Estimates for ideal, clean interfaces

Compound, Method, Remark, Work of separation [J/m²]
Sc3InN(111) (Pm-3m)/GaN(0001)A (P63mc) stack, ML-estimated r²SCAN+rVV10, this method failed a lab check: work of separation, 4.6
P63/mmc Na3P(0001) on R-3m BaTiF6(11-20), ML-estimated r²SCAN+rVV10, -, 0.5